Machine-learning estimates, not calculations

crystal & functional & remark & work of separation [J/m^2] \\
\hline
β-Co (111) on Ba2OTe (001) & estimated r²SCAN+rVV10 & this method failed a lab check: work of separation & 0.8 \\
HfS2 (0001) on V2O5 (001) & estimated r²SCAN+rVV10 & - & 0.2 \\
Er (0001) on Mo (110) & estimated r²SCAN+rVV10 & - & 3.6 \\
Nb (110) on YOF (0001) & estimated r²SCAN+rVV10 & this method failed a lab check: work of separation & 0.6 \\
Be (0001)/polar orthorhombic hafnia-structured ZrO2 (110) interface & estimated r²SCAN+rVV10 & this method failed a lab check: a work of adhesion's change between two substrates & 1.6 \\
CuAu (110) on TiN (100) & estimated r²SCAN+rVV10 & - & 1.6 \\
Ba (110)/Ta2O5 (100) interface & estimated r²SCAN+rVV10 & this method failed a lab check: a work of adhesion's change between two substrates & 1.3 \\
ScSe (100) on CuPN2 (101) & estimated r²SCAN+rVV10 & this method failed a lab check: work of separation & 2.3 \\
Al4CO4 (010) on SrAl4O7 (100) & estimated r²SCAN+rVV10 & - & 1 \\
P4/mmm Ba2Nb5O9(001) on F-43m GaP(110) & estimated r²SCAN+rVV10 & this method failed a lab check: work of separation & 0.9 \\
Ge (100) on RuTe2 (100) & estimated r²SCAN+rVV10 & - & 1.4 \\
LuS (100) on Pd7Se4 (100) & estimated r²SCAN+rVV10 & - & 2.6 \\
hexagonal NbN (10-11) on Rh (100) & estimated r²SCAN+rVV10 & - & 4.7 \\
LuRh2 (110) on TaN (10-10) [P-6m2] & estimated r²SCAN+rVV10 & - & 2.9 \\
HoAs (100) on Ag (111) & estimated r²SCAN+rVV10 & - & 1.4 \\
FeSi (110) on CoF2 (101) & estimated r²SCAN+rVV10 & - & 1 \\